Surrogate-model predictions

Compound; Functional; Remark; Work of separation [J/m²]
In(101) on Ti-ended Ti2AlN(0001) (211 MAX structure); ML-r2SCAN+rVV10; this method has passed no lab check, and failed one on pairs that react; 3.06